ML-r²SCAN with hybrid band edges predicts that a Hf0.9Be0.1O1.9 gate dielectric on GaN (remark: a learned potential made the glass; this method failed a lab check) has a CBO (Hf0.9Be0.1O1.9 relative to GaN) of 1.93 eV.

ML-r²SCAN with hybrid band edges predicts that a Nb0.9Ti0.1O2.45 gate dielectric on 4H-SiC (remark: a learned potential made the glass; this method failed a lab check) has a CBO (Nb0.9Ti0.1O2.45 relative to 4H-SiC) of -0.20 eV.

ML-r²SCAN with hybrid band edges predicts that a LuTaO4 gate dielectric on InP (remark: a learned potential made the glass; this method failed a lab check) has a CBO (LuTaO4 relative to InP) of 2.32 eV.

ML-r²SCAN with hybrid band edges gives a Hf0.8Mg0.2O1.8 gate dielectric on 4H-SiC (remark: a learned potential made the glass; this method failed a lab check) a CBO (Hf0.8Mg0.2O1.8 relative to 4H-SiC) of 0.90 eV.

ML-r²SCAN with hybrid band edges gives a GaYO3 gate dielectric on ML WSe2 (remark: a learned potential made the glass; this method failed a lab check) a CBO (GaYO3 relative to WSe2) of 1.29 eV.

ML-r²SCAN with hybrid band edges gives amorphous Hf0.8Al0.2O1.38N0.35 on GaN (remark: a learned potential made the glass; this method failed a lab check) a CBO (Hf0.8Al0.2O1.38N0.35 relative to GaN) of 1.45 eV.

ML-r²SCAN with hybrid band edges predicts that a TaN0.45O1.82 gate dielectric on ML MoS2 (remark: a learned potential made the glass; this method failed a lab check) has a CBO (Ta1O1.82N0.45 relative to MoS2) of 0.82 eV.

ML-r²SCAN with hybrid band edges gives a SiN1.04O0.44 gate dielectric on InAlAs2 (remark: a learned potential made the glass; this method failed a lab check) a CBO (Si1O0.44N1.04 relative to InAlAs2) of 2.38 eV.

ML-r²SCAN with hybrid band edges predicts that a Hf0.7Al0.3O1.85 gate dielectric on ML MoSe2 (remark: a learned potential made the glass; this method failed a lab check) has a CBO (Hf0.7Al0.3O1.85 relative to MoSe2) of 1.94 eV.

ML-r²SCAN with hybrid band edges gives a Sm2O3 gate dielectric on InGaAs2 (remark: a learned potential made the glass; this method failed a lab check; 4f levels left out) a CBO (Sm2O3 relative to InGaAs2) of 2.33 eV.

ML-r²SCAN with hybrid band edges gives a Zn0.9P0.1O1.15 gate dielectric on 4H-SiC (remark: a learned potential made the glass; this method failed a lab check) a CBO (Zn0.9P0.1O1.15 relative to 4H-SiC) of -1.35 eV.

ML-r²SCAN with hybrid band edges predicts that a HfN0.19O1.71 gate dielectric on InAs (remark: a learned potential made the glass; this method failed a lab check) has a CBO (Hf1O1.71N0.19 relative to InAs) of 3.14 eV.

ML-r²SCAN with hybrid band edges gives a Be0.8Ti0.2O1.2 gate dielectric on GaN (remark: a learned potential made the glass; this method failed a lab check) a CBO (Be0.8Ti0.2O1.2 relative to GaN) of 1.57 eV.

ML-r²SCAN with hybrid band edges gives a Ti0.7Mg0.3O1.7 gate dielectric on ML WS2 (remark: a learned potential made the glass; this method failed a lab check) a CBO (Ti0.7Mg0.3O1.7 relative to WS2) of 0.72 eV.

ML-r²SCAN with hybrid band edges gives amorphous Nd0.6Dy0.4O1.5 on 4H-SiC (remark: a learned potential made the glass; this method failed a lab check; 4f levels left out) a CBO (Nd0.6Dy0.4O1.5 relative to 4H-SiC) of -0.24 eV.

ML-r²SCAN with hybrid band edges gives amorphous B0.5Dy0.5O1.09N0.27 on 4H-SiC (remark: a learned potential made the glass; this method failed a lab check; 4f levels left out) a CBO (B0.5Dy0.5O1.09N0.27 relative to 4H-SiC) of 1.08 eV.